According to ML-r2SCAN+rVV10, triclinic C10H12IP3O (space group P-1) has a me* of 5 m0.

According to ML-DFT (r2SCAN), monoclinic Na2Se2O7 (space group C2/m) has a me* of 0.7 m0.

According to ML-r2SCAN+rVV10, without spin-orbit coupling, over all directions, triclinic SrV4NiO12 (strontium vanadium nickel oxide) (space group P-1) has a me* of 8 m0.

At the ML-DFT (r2SCAN) level, monoclinic RuTa2(P2O7)3 (space group P21/c) shows a me* of 6 m0.

According to ML-DFT (r2SCAN), monoclinic PbMg7Zn56O64 (lead magnesium zinc oxide) (space group Cm) has a me* of 0.3 m0.

According to ML-HSE06 with spin-orbit coupling where it matters, over all directions, MgZnHfO4 (space group P4322) (carriers: electrons) has a me* of 0.4 m0.

At the ML-r2SCAN+rVV10 level, Ga2Br2Cl (space group P-1) shows a me* of 0.7 m0.

According to ML-DFT (r2SCAN), AlTePH2 (space group P-1) has a me* of 0.6 m0.